Estimates for ideal, clean interfaces

film of Pd (111) on HfTe2 (0001); ML-predicted r2SCAN+rVV10; work of separation (WoS) 1.27 J/m2